Estimated by a model fitted to DFT

P-6m2 WC(11-20) on Pnma NiSi(011) was studied in ML-estimated r2SCAN+rVV10, where its work of interfacial separation equals 4.35 J m⁻².
Ho(10-10) (P63/mmc) with a Co2MnGe(100) (Fm-3m) overlayer was studied in ML-estimated r2SCAN+rVV10, where its work of interfacial separation equals 3.82 J m⁻².